These calculated values have been blurred a little, so none is exact.

Note on Sc$_{0.7}$Al$_{0.3}$O$_{1.5}$ on top of GaN (remark: a learned potential made the glass): hole barrier with approximate r2SCAN with hybrid band edges is 1.4 eV.
Checked the approximate r2SCAN+rVV10 with HSE06 band edges hole barrier for Al(100) (Fm$\bar{3}$m) on top of SiSe$_{2}$(010) (Ibam) (remark: this method failed a lab check: a barrier's change between two metals on one substrate) and got about 2.19 eV.
Density functional theory with approximate r2SCAN with HSE06 band edges puts the hole barrier for a ZrN/diamond(110) Schottky junction (remark: this method failed its lab check) at 0.98 eV.
In this work, the hole barrier for La on GaP(001) (remark: this method failed a lab check: a barrier's change between two contacts on one III–V crystal; this method failed a lab check: a barrier's change between two nitrides or other such compounds on Si or Ge) at the approximate r2SCAN with HSE06 band edges level is about 2.1 eV.
The short answer is that the approximate r2SCAN with HSE06 band edges hole barrier for a Zr$_{5}$Si$_{3}$/AlGaSb$_{2}$(001) Schottky junction (remark: this method failed a lab check: a barrier's change between two contacts on one III–V crystal; this method failed a lab check: a barrier's change between two nitrides or other such compounds on Si or Ge) is 0.5 eV.
We report the approximate r2SCAN+rVV10 with HSE06 band edges hole barrier for BaPd(010) (Cmcm) on top of C(110) (Fd$\bar{3}$m) (remark: this method failed a lab check: a barrier's change between two metals on one substrate) as about 1.0 eV.
The approximate r2SCAN with HSE06 band edges data give the hole barrier for a LaB$_{6}$/6H-SiC(0001) Schottky junction (remark: this method failed its lab check) as about 3.56 eV.
Evaluating the hole barrier for I4/mmm MoSi2(001) on P63mc CuI(11-20) (remark: this method failed a lab check: a barrier's change between two metals on one substrate) with approximate r2SCAN+rVV10 with HSE06 band edges gives about 0.32 eV.
At the approximate r2SCAN with hybrid band edges level, the hole barrier for Sc$_{2}$Si$_{2}$O$_{7}$ on top of GaAs (remark: a learned potential made the glass; this method failed its lab check) is about 3.4 eV.
